Machine-learning estimates, not calculations

[ML-r²SCAN+rVV10] Fm-3m Ca(111) on Im-3m Nb(110): work of separation (WoS) = 1.98 J m⁻²
[ML-r²SCAN+rVV10] Fm-3m Ag(100) on Pm-3m KTaO3(110) (remark: this method failed a lab check: work of separation): work of separation (WoS) = 0.79 J m⁻²
[ML-r²SCAN+rVV10] cubic ZrC(100) on an anti-Ruddlesden–Popper Ca4Bi2O(001) substrate (remark: this method failed a lab check: work of separation): work of separation (WoS) = 0.89 J m⁻²
[ML-r²SCAN+rVV10] tetragonal Fe2B(001) on a hexagonal ZnO(10-10) substrate (remark: this method failed a lab check: work of separation): work of separation (WoS) = 1.73 J m⁻²